cobalt monoboride (Cmcm, no. 63) | ML-r2SCAN | resistivity ρ at 300 K: 10.5 μΩ cm
Hf5TaC4 (C2/m) | ML-PBEsol | resistivity ρ at 300 K: 60 μΩ cm
GdCrSi2 (Cmcm, no. 63) | ML-r2SCAN | resistivity ρ at 300 K: 57 μΩ cm
Co24Si4N3 (Fm-3m, no. 225) | ML-PBEsol | resistivity ρ at 300 K: 73 μΩ cm
Al5Mo3 (Im-3m, no. 229) | ML-PBEsol | resistivity ρ at 300 K: 43.7 μΩ cm
Ta2AlSi (Amm2, no. 38) | ML-r2SCAN | resistivity ρ at 300 K: 24.7 μΩ cm
ZrRh (Pnma, no. 62) | ML-r2SCAN | resistivity ρ at 300 K: 30.7 μΩ cm
Y5Al3 (I4/mcm) | ML-r2SCAN | resistivity ρ at 300 K: 140 μΩ cm
CaPtSi3 (I4mm) | ML-PBEsol with spin–orbit coupling | resistivity ρ at 300 K: 23.0 μΩ cm
MgNiGa6 (R-3m, no. 166) | ML-r2SCAN | resistivity ρ at 300 K: 19.1 μΩ cm
Sr2IrAuC (P4/mmm, no. 123) | ML-r2SCAN | resistivity ρ at 300 K: 13.6 μΩ cm
Co2OPd (Fm-3m, no. 225) | ML-PBEsol | resistivity ρ at 300 K: 18.3 μΩ cm